Approximate values from a learned model for materials that may not exist (not simulated directly):

ML-DFT-r2SCAN run on BaCaMgO3 (space group C2/m) finished: average phonon frequency = 285 cm-1
ML-DFT-r2SCAN run on CdRhF6 (space group R-3) finished: average phonon frequency = 271 cm-1